Machine-learning estimates, not calculations

Compound, System, Theory, Result
wurtzite AlN, Sn(Al)-B(Al) pair, surrogate HSE06, binding energy (positive if they attract) (between neutral defects) 0.48 eV
alpha-Al2O3, Zr(Al)-K(Al) pair, ML-predicted HSE06, binding energy (positive if they attract) (K_Al(-2) + Zr_Al(0) → K_Al–Zr_Al(-2)) 0.36 eV